Estimated by a model fitted to DFT

monoclinic HfO2 [P2_1/c, #14], P–F defect pair (P_Hf–F_O)
functional: surrogate HSE06
complex binding energy ((F_O–P_Hf)[4-] formed from F_O[1-] + P_Hf[3-], > 0 is attractive): 1.66 eV